Learned estimates of DFT results for materials that may not exist

With ML-r2SCAN and HSE06, we obtain for GaAlMn₂Ac₆S₁₄ (space group #173) a magnitude of the hydrostatic piezoelectric coefficient d_h of 12.21 pC/N. Calculations on orthorhombic Mo₂HfO₈ with ML-DFT (r2SCAN) yield a magnitude of the hydrostatic piezoelectric coefficient d_h of 3.41 pC/N. With ML-r2SCAN+rVV10 and r2SCAN, we obtain for CdZnSe₂ (space group #122) a magnitude of the hydrostatic piezoelectric coefficient d_h of 0.01 pC/N. Calculations on Mg₂TeSe (space group #156) with ML-r2SCAN+rVV10 and r2SCAN yield a magnitude of the hydrostatic piezoelectric coefficient d_h of 0.84 pC/N. With ML-r2SCAN+rVV10 and r2SCAN, we obtain for Mg₄TeSe₃ (space group #4) a magnitude of the hydrostatic piezoelectric coefficient d_h of 0.28 pC/N. With ML-DFT (r2SCAN), we obtain for AlYGeO (space group #186) a magnitude of the hydrostatic piezoelectric coefficient d_h of 2.75 pC/N. Calculations on InSc5O8(OH)2 (space group C2) with ML-DFT (r2SCAN) yield a magnitude of the hydrostatic piezoelectric coefficient d_h of 1.01 pC/N. Calculations on GdInO3 (space group P63cm) with ML-DFT (r2SCAN) yield a magnitude of the hydrostatic piezoelectric coefficient d_h of 0.14 pC/N. Calculations on DySc(AsO4)2 (space group I-4m2) with ML-DFT (r2SCAN) yield a magnitude of the hydrostatic piezoelectric coefficient d_h of 0.03 pC/N. With ML-DFT (r2SCAN), we obtain for AlInCu₂SeO₃ (space group #1) a magnitude of the hydrostatic piezoelectric coefficient d_h of 5.48 pC/N. With ML-DFT (r2SCAN), we obtain for Ga₂ZnSe₂S₂ (space group #5) a magnitude of the hydrostatic piezoelectric coefficient d_h of 0.21 pC/N. Calculations on CdHgS₂ (space group #115) with ML-r2SCAN+rVV10 and r2SCAN yield a magnitude of the hydrostatic piezoelectric coefficient d_h of 0.00 pC/N.